Estimates, from a fitted model

For each compound: ML-estimated energy gap [electronvolts]; ML-estimated Debye temperature [kelvin]
YAgGeS4 = 2.61, 259
Li2ZnPtS4 [Pc] = 1.62, 294
K2Al3AgSe6 = 2.76, 197
Ba2InSbSe4.92O0.08 = 1.96, 191
Cs2KBiCl5.55I0.45 = 3.00, 147
Al2Ni0.9Sr0.1O4 [Fd-3m] = 3.69, 707
BaSe4Tl2Sn = 1.51, 146
Nd2NiMnO6 = 1.47, 426
MnC1.6Zr0.4S2N2 = 3.49, 266
Pb3SCl3I = 2.51, 141
Na4Ge0.9Si0.1Te4 = 1.56, 157
RbSmCdSe3 = 2.43, 174
Li2CdBr4 = 4.61, 175
Ca1.25Zn3.75Ta4O15 = 4.11, 414
Sb1.36Y0.64Se3 = 0.84, 197
Mn0.04Ca1.96CuO2Cl2 = 2.05, 339
HoBrS = 3.71, 188
Cu0.78Sb0.26Ga0.74Se2 = 1.43, 234
KTbSe2 = 3.02, 236
Ba0.02Ca0.98Te [Fm-3m] = 3.83, 244
Y0.24TiGd3.76Se4O4 = 0.35, 274
Ba2ScGaSe5 = 2.03, 227
Li3SbS4 = 2.83, 292
Nb2GeSbIr2 [I-42d] = 0.74, 301
Er2ZnTe4 = 0.97, 179
La3InGe0.485Hf0.015S7 = 2.55, 275
CdSe0.28S0.72 = 2.17, 206
Sr2V2ZnO8 = 3.31, 388
Li0.49Ag0.51AlSe2 = 3.03, 244
In0.12Ga0.88Se [P-6m2] = 1.95, 206
K6Zr1.4Nb2.6O25 = 3.58, 307
K2Eu2Ti2.7Ge0.3O10 = 3.05, 455